CaSnO3/CaSn0.25Ti0.75O3 on LSAT(001) by an ML model of a dielectric-dependent hybrid+SOC (remark: this method failed a lab check) → valence-band edge of CaSnO3 above that of CaSn0.25Ti0.75O3 -0.58 eV
Sr0.5Pb0.5Hf0.25Ti0.75O3/SrTiO3 heterostructure grown on LaGa0.5Sc0.5O3(001) by an ML model of a dielectric-dependent hybrid+SOC (remark: this method failed a lab check) → valence-band edge of Sr0.5Pb0.5Hf0.25Ti0.75O3 above that of SrTiO3 0.64 eV
NaTa0.25Nb0.75O3/K0.5Na0.5TaO3 heterostructure grown on AgNbO3(001) by an ML model of a dielectric-dependent hybrid+SOC (remark: this method failed a lab check) → valence-band edge of NaTa0.25Nb0.75O3 above that of K0.5Na0.5TaO3 0.13 eV
PbSnO3/Ba0.5Pb0.5SnO3 heterostructure grown on Ba0.5Sr0.5TiO3(001) by an ML model of a dielectric-dependent hybrid+SOC (remark: this method failed a lab check) → valence-band edge of PbSnO3 above that of Ba0.5Pb0.5SnO3 0.41 eV
SrTiO3/BiGaO3 heterostructure grown on NdGaO3(001) by an ML model of a dielectric-dependent hybrid+SOC (remark: this method failed a lab check) → valence-band edge of SrTiO3 above that of BiGaO3 -0.77 eV
Ba0.5Sr0.5Hf0.25Sn0.75O3/SrHf0.75Sn0.25O3 on PrScO3(001) by an ML model of a dielectric-dependent hybrid+SOC (remark: this method failed a lab check) → valence-band edge of Ba0.5Sr0.5Hf0.25Sn0.75O3 above that of SrHf0.75Sn0.25O3 -0.01 eV
PbSnO3/KTa0.5Nb0.5O3 heterostructure grown on LaScO3(001) by an ML model of a dielectric-dependent hybrid+SOC (remark: this method failed a lab check) → valence-band edge of PbSnO3 above that of KTa0.5Nb0.5O3 0.39 eV
AgNbO3/KTaO3 heterostructure grown on Ba0.5Ca0.5Hf0.75Ge0.25O3(001) by an ML model of a dielectric-dependent hybrid+SOC (remark: this method failed a lab check) → valence-band edge of AgNbO3 above that of KTaO3 0.76 eV